* AlGaAs₂ with an Al₀.₉In₀.₁O₁.₅ overlayer: ML-r2SCAN with hybrid band edges (remark: a learned potential made the glass; this method failed a lab check) electron barrier 0.48 eV
* amorphous DyGaO3 on GaN: ML-r2SCAN with hybrid band edges (remark: a learned potential made the glass; this method failed a lab check; 4f levels left out) electron barrier 0.96 eV
* GaAs with a Sc₀.₉Ti₀.₁O₁.₅₅ overlayer: ML-r2SCAN with hybrid band edges (remark: a learned potential made the glass; this method failed a lab check) electron barrier 1.76 eV
* Si₃Ge with a Si₀.₉Sn₀.₁O₁.₉ overlayer: ML-r2SCAN with hybrid band edges (remark: a learned potential made the glass; this method failed a lab check) electron barrier 2.36 eV
* amorphous Ga2Ge2O7 on SiGe: ML-r2SCAN with hybrid band edges (remark: a learned potential made the glass; this method failed a lab check) electron barrier 0.16 eV
* GaN with a B₀.₇La₀.₃O₁.₅ overlayer: ML-r2SCAN with hybrid band edges (remark: a learned potential made the glass; this method failed a lab check) electron barrier 3.33 eV
* 4H-SiC with a Ho₀.₈Zr₀.₂O₁.₃₇N₀.₁₅ overlayer: ML-r2SCAN with hybrid band edges (remark: a learned potential made the glass; this method failed a lab check; 4f levels left out) electron barrier 0.06 eV
* amorphous B2Si2O7 on Si: ML-r2SCAN with hybrid band edges (remark: a learned potential made the glass; this method failed a lab check) electron barrier 3.53 eV
* amorphous Dy0.9Ti0.1O1.05Sn0.26 on GaN: ML-r2SCAN with hybrid band edges (remark: a learned potential made the glass; this method failed a lab check; 4f levels left out) electron barrier 0.82 eV
* 1L MoS₂ with a P₂Cr₂O₉ overlayer: ML-r2SCAN with hybrid band edges (remark: a learned potential made the glass; this method failed a lab check) electron barrier 0.64 eV
* amorphous Ta2Si2O9 on 3C-SiC: ML-r2SCAN with hybrid band edges (remark: a learned potential made the glass; this method failed a lab check) electron barrier 1.89 eV
* GaN with an In₀.₉Ca₀.₁O₁.₄₅ overlayer: ML-r2SCAN with hybrid band edges (remark: a learned potential made the glass; this method failed a lab check) electron barrier -1.53 eV